Estimated by a model fitted to DFT

With surrogate HSE06, we obtain for Te on O's site next to interstitial O in baddeleyite-type HfO2 (remark: shallow levels aren't counted) a +4/+2 level below the conduction band minimum of 4.22 eV.
With ML-estimated HSE06, we obtain for gallium substituting for oxygen beside substitutional boron on the silicon sublattice in low quartz (SiO2) (remark: shallow levels aren't counted) a E_C − ε(-1/-2) of 1.59 eV.
Calculations on Fe on Al's site next to Mn on Al's site in wurtzite AlN with ML-predicted HSE06 (remark: shallow levels aren't counted) yield a -1/-2 thermodynamic level below the CBM of 1.54 eV.
Calculations on a nearest-neighbor pair of phosphorus at an oxygen site and lutetium in place of one hafnium atom in HfSiO4 in I41/amd with ML-HSE06 (remark: shallow levels aren't counted) yield a -1/-2 transition level relative to the CBM (downward) of 3.74 eV.